Estimates for ideal, clean interfaces

When I4/mmm TiAl3(001) on Fm-3m Mg2Ge(110) is calculated with surrogate r2SCAN+rVV10 (remark: this method failed a lab check: work of separation), the interface separation energy is 1.96 J/m^2.
We ran surrogate r2SCAN+rVV10 on La(100) [Fm-3m]/TaRuSb(100) [F-43m] (remark: this method failed a lab check: work of separation) and found that its interface separation energy is 2.54 J/m^2.
When NbC(100) [Fm-3m]/Ti<sub>4</sub>O<sub>5</sub>(101) [I4/m] is calculated with surrogate r2SCAN+rVV10, the interface separation energy is 3.23 J/m^2.
We ran surrogate r2SCAN+rVV10 on MgAu(100) [Pm-3m]/BAs(100) [F-43m] (remark: this method failed a lab check: work of separation) and found that its interface separation energy is 1.8 J/m^2.
When Fm-3m ScS(100) on Pnma SrHfO3(101) is calculated with surrogate r2SCAN+rVV10 (remark: this method failed a lab check: work of separation), the interface separation energy is 0.95 J/m^2.
When Pm-3m Ti3AlC(110) on F-43m GaSb(100) is calculated with surrogate r2SCAN+rVV10 (remark: this method failed a lab check: work of separation), the interface separation energy is 3.26 J/m^2.
We ran surrogate r2SCAN+rVV10 on P213 PtAl(110) on P-4m2 AlGaAs2(100) [zincblende (110)] (remark: this method failed a lab check: work of separation) and found that its interface separation energy is 1.9 J/m^2.
We ran surrogate r2SCAN+rVV10 on V<sub>3</sub>Sn(100) [Pm-3n]/TiSi(110) [Pnma] and found that its interface separation energy is 3.98 J/m^2.
We ran surrogate r2SCAN+rVV10 on F-43m SiC(111)A on P4/mbm RbAlF4(100) and found that its interface separation energy is 0.99 J/m^2.
When NaO(10-10) [P-62m]/Mg<sub>2</sub>Ge(110) [Fm-3m] is calculated with surrogate r2SCAN+rVV10, the interface separation energy is 1.42 J/m^2.
We ran surrogate r2SCAN+rVV10 on Ni<sub>3</sub>Sn<sub>4</sub>(20-1) [C2/m]/TbPO<sub>4</sub>(100) [I4<sub>1</sub>/amd] (remark: this method failed a lab check: work of separation) and found that its interface separation energy is 0.55 J/m^2.
When ZrRh<sub>3</sub>(111) [Pm-3m]/LaCu<sub>2</sub>(0001) [P6/mmm] is calculated with surrogate r2SCAN+rVV10, the interface separation energy is 3.45 J/m^2.
We ran surrogate r2SCAN+rVV10 on Pm-3m ScPt(111) on Pm-3m LuMg(111) and found that its interface separation energy is 3.54 J/m^2.
When Fe(111) [Im-3m]/V<sub>3</sub>B<sub>4</sub>(112) [Immm] is calculated with surrogate r2SCAN+rVV10, the interface separation energy is 5.03 J/m^2.
When FeNi<sub>3</sub>(100) [Pm-3m]/Ta<sub>2</sub>Si(101) [I4/mcm] is calculated with surrogate r2SCAN+rVV10, the interface separation energy is 4.7 J/m^2.
When CuS(0001) [P6<sub>3</sub>/mmc]/PrHg(111) [Pm-3m] is calculated with surrogate r2SCAN+rVV10, the interface separation energy is 3.17 J/m^2.